Within ML-r²SCAN+rVV10, CaF3In (110) (Cm, no. 8) is found to have a surface energy of 0.40 J/m².
Within ML-r2SCAN, the (20-1) surface of Ag2MnIn2Se5 (C2) is found to have a surface energy of 0.39 J/m².
Co3ZnZr8 (011) (C222, no. 21) was studied in ML-r2SCAN, where its surface energy equals 1.78 J/m².
Within ML-r2SCAN, CrGa2Ni2 (100) (Pm, no. 6) is found to have a surface energy of 1.51 J/m².
CoMnO2 (110) (Pna21, no. 33) was studied in ML-r²SCAN+rVV10, where its surface energy equals 1.22 J/m².
Ag9In10Pb5Th3 (113) (Cmcm, no. 63) was studied in ML-r2SCAN, where its surface energy equals 0.72 J/m².
The (011) surface of RbTlBr4 (P212121) was studied in ML-r²SCAN+rVV10, where its surface energy equals 0.17 J/m².
Within ML-r2SCAN, Al3O6Sc (11-20) (R3, no. 146) is found to have a surface energy of 1.89 J/m².
HfSrTe2 (10-11) (P63/mmc, no. 194) was studied in ML-r²SCAN+rVV10, where its surface energy equals 0.66 J/m².
The (10-1) surface of Cs6InAs3 (P21/m) was studied in ML-r2SCAN, where its surface energy equals 0.20 J/m².
Within ML-r2SCAN, Ca2Si3Zn5 (104) (P4mm, no. 99) is found to have a surface energy of 0.97 J/m².
Fe2Ni3Zn (111) (Cmmm, no. 65) was studied in ML-r2SCAN, where its surface energy equals 2.28 J/m².
Within ML-r²SCAN+rVV10, Br48InSb15 (021) (Cm, no. 8) is found to have a surface energy of 0.16 J/m².
Within ML-r2SCAN, BaInMgSr (111) (F-43m, no. 216) is found to have a surface energy of 0.53 J/m².
The (110) surface of In4GeSb2Se (I-42m) was studied in ML-r2SCAN, where its surface energy equals 0.44 J/m².
Fe3TcV4 (12-38) (R-3m, no. 166) was studied in ML-r2SCAN, where its surface energy equals 2.83 J/m².
Cu3HfMg4Pt8 (10-1) (C2, no. 5) was studied in ML-r2SCAN, where its surface energy equals 1.73 J/m².
Within ML-r2SCAN, AgPbS (110) (P213, no. 198) is found to have a surface energy of 0.35 J/m².
Ba3Cu (110) (P4/mmm, no. 123) was studied in ML-r2SCAN, where its surface energy equals 0.33 J/m².
ordered Hg0.2Zn0.8Te (10-10) (P3m1, no. 156) was studied in ML-r²SCAN+rVV10, where its surface energy equals 0.36 J/m².
Within ML-r2SCAN, the (011) surface of LiCrSnS4 (Imma) is found to have a surface energy of 0.58 J/m².
The (104) surface of Mo2BeAs (Amm2) was studied in ML-r2SCAN, where its surface energy equals 1.68 J/m².
Au3Cu (110) (I4/mmm, no. 139) was studied in ML-r²SCAN+rVV10, where its surface energy equals 1.44 J/m².
N5Sc5Zr (010) (C2/m, no. 12) was studied in ML-r²SCAN+rVV10, where its surface energy equals 1.56 J/m².
The (021) surface of Mn2SnTe4 (Pnma) was studied in ML-r²SCAN+rVV10, where its surface energy equals 0.46 J/m².
Within ML-r2SCAN, the (121) surface of SrMn2O4 (I41/a) is found to have a surface energy of 1.03 J/m².
LaPa3Zn4 (001) (P4/mmm, no. 123) was studied in ML-r2SCAN, where its surface energy equals 1.31 J/m².
Within ML-r2SCAN, Ge6La5Pd6 (211) (Im-3m, no. 229) is found to have a surface energy of 1.08 J/m².
Within ML-r2SCAN, AgGeTi (11-21) (P-62m, no. 189) is found to have a surface energy of 1.18 J/m².
The (11-20) surface of InYS3 (P61) was studied in ML-r²SCAN+rVV10, where its surface energy equals 0.67 J/m².
Within ML-r2SCAN, Cu2Ga3Sr3 (010) (Cmcm, no. 63) is found to have a surface energy of 0.46 J/m².
O6Pt2Ti (201) (C2/m, no. 12) was studied in ML-r²SCAN+U, where its surface energy equals 1.11 J/m².